SrTi6Co4PbO19 [R3m] by ML-r2SCAN meta-GGA (remark: without LO-TO splitting) => highest-frequency Γ mode without LO–TO splitting 813 cm^-1
monoclinic Tm2CuB4O10 [#14] by ML-r2SCAN meta-GGA (remark: without LO-TO splitting) => highest-frequency Γ mode without LO–TO splitting 1141 cm^-1
tetragonal Ca3Al2Si4Pd2Rh4 [#139] by ML-r2SCAN meta-GGA (remark: without LO-TO splitting) => highest-frequency Γ mode without LO–TO splitting 401 cm^-1
orthorhombic Ti4SnC2As [#34] by ML-r2SCAN meta-GGA (remark: without LO-TO splitting) => highest-frequency Γ mode without LO–TO splitting 628 cm^-1
orthorhombic CaIBr [#62] by ML-r2SCAN+rVV10 (remark: without LO-TO splitting) => highest-frequency Γ mode without LO–TO splitting 217 cm^-1
Na3MnF7 [Cm] by ML-r2SCAN+U (remark: without LO-TO splitting) => highest-frequency Γ mode without LO–TO splitting 626 cm^-1
monoclinic HgCdSe2 [#8] by ML-r2SCAN+rVV10 (remark: without LO-TO splitting) => highest-frequency Γ mode without LO–TO splitting 188 cm^-1
La4CoSn2 [C2/m] by ML-r2SCAN meta-GGA (remark: without LO-TO splitting) => highest-frequency Γ mode without LO–TO splitting 170 cm^-1
tetragonal Rh5Si3F14 [#128] by ML-r2SCAN+U (remark: without LO-TO splitting) => highest-frequency Γ mode without LO–TO splitting 857 cm^-1
NpZn3As3 [R-3] by ML-r2SCAN+rVV10 (remark: without LO-TO splitting) => highest-frequency Γ mode without LO–TO splitting 215 cm^-1
Ba3Li3RePbO10 [I4/m] by ML-r2SCAN meta-GGA (remark: without LO-TO splitting) => highest-frequency Γ mode without LO–TO splitting 756 cm^-1
monoclinic Li4CrSbO6 [#5] by ML-r2SCAN+U (remark: without LO-TO splitting) => highest-frequency Γ mode without LO–TO splitting 669 cm^-1